Surrogate-model predictions.

Compound & Theory & Remark & Electron barrier [eV] \\
\hline
Fm-3m CoSi2(111) on I-42d CdSiAs2(110) & ML-r2SCAN+rVV10 with HSE06 band edges & this method failed a lab check & 0.53 \\